Machine-learning estimates, not calculations

Ce(001) on a Nb-terminated aluminium diboride-type NbB₂(0001) substrate
functional: surrogate r2SCAN+rVV10
remark: this method has passed no lab check, and failed one on pairs that react
work of separation: 3.4 J/m²

ScNi₂(100)/Hf(0001) stack
functional: surrogate r2SCAN+rVV10
work of separation: 4 J/m²